# Approximate values from a learned model for real and hypothetical materials (not simulated directly)

Crystal & Space group & Functional & R at λ = 633 nm [%] \\
\hline
Hf12SiSn10Ge & Aea2 & ML-r2SCAN meta-GGA & 52 \\
tetragonal intermetallic Sc$_2$HoIn$_9$ & P4/mmm & ML-r2SCAN meta-GGA & 72 \\